Estimates for ideal, clean interfaces

hexagonal YGa2(0001)/trigonal BiPO4(10-10) junction by surrogate r2SCAN+rVV10 (remark: this method failed a lab check: work of separation) → work of separation 2.53 J/m²
trigonal CaMg2Bi2(10-11)/foordite SnNb2O6(001) junction by surrogate r2SCAN+rVV10 → work of separation 1.06 J/m²
P6/mmm ThNi2(0001) on P63/mmc Ti2InN(0001) by surrogate r2SCAN+rVV10 → work of separation 4.86 J/m²
α-V3S(101)/bcc Na(110) junction by surrogate r2SCAN+rVV10 → work of separation 1.08 J/m²
tetragonal Ba2CaWO6(001)/loellingite FeAs2(101) junction by surrogate r2SCAN+rVV10 → work of separation 1.23 J/m²
tetragonal Ti2N(110)/rhombohedral TlBiS2(0001) junction by surrogate r2SCAN+rVV10 (remark: this method failed a lab check: work of separation) → work of separation 1.78 J/m²
Fd-3m NdMg2(100) on Fm-3m MgO(100) by surrogate r2SCAN+rVV10 (remark: this method failed a lab check: work of separation) → work of separation 0.9 J/m²
trigonal MgBr2(0001)/tetragonal SnO2(110) junction by surrogate r2SCAN+rVV10 → work of separation 0.27 J/m²
Im-3m Cs(110) on P4/mmm TaRu(101) by surrogate r2SCAN+rVV10 → work of separation 0.87 J/m²
orthorhombic Ti6Ge5(110)/CsCl-type NdHg(111) junction by surrogate r2SCAN+rVV10 → work of separation 2.48 J/m²
hexagonal Zn(0001)/β-TeO3(01-12) junction by surrogate r2SCAN+rVV10 (remark: this method failed a lab check: work of separation) → work of separation 2.94 J/m²
cubic TaN(100)/CsCl-type TmTl(110) junction by surrogate r2SCAN+rVV10 → work of separation 2.11 J/m²
cubic Ir3Ge7(110)/fcc Rh(110) junction by surrogate r2SCAN+rVV10 → work of separation 4.36 J/m²
hexagonal PdTe(10-10)/tetragonal CuInS2(101) junction by surrogate r2SCAN+rVV10 (remark: this method failed a lab check: work of separation) → work of separation 0.46 J/m²
P-4m2 Si3Ge(110) [diamond structure (100)] on P63/mmc CuAlO2(10-10) by surrogate r2SCAN+rVV10 → work of separation 1.09 J/m²
rock-salt LiF(100)/tetragonal Ba2CaWO6(001) junction by surrogate r2SCAN+rVV10 → work of separation 0.62 J/m²
P-62m Pd2Si(0001) on Fm-3m CoSi2(111) by surrogate r2SCAN+rVV10 → work of separation 2.96 J/m²
orthorhombic Sc2Se3(001)/orthorhombic Sb2S3(100) junction by surrogate r2SCAN+rVV10 → work of separation 0.4 J/m²
D022 NbGa3(101)/tetragonal Hf3Si2(110) junction by surrogate r2SCAN+rVV10 → work of separation 4.45 J/m²
tetragonal WSi2(110)/cubic LaMg(100) junction by surrogate r2SCAN+rVV10 → work of separation 2.8 J/m²
tetragonal ZrS(001)/hexagonal Re(0001) junction by surrogate r2SCAN+rVV10 → work of separation 2.23 J/m²
I4/mmm Pt2Si(101) on Pm-3m HoHg(110) by surrogate r2SCAN+rVV10 → work of separation 3.03 J/m²
Im-3m W(100) on Fm-3m TbTe(100) by surrogate r2SCAN+rVV10 → work of separation 2.66 J/m²
body-centered tetragonal In(001)/bcc Mo(100) junction by surrogate r2SCAN+rVV10 → work of separation 3.53 J/m²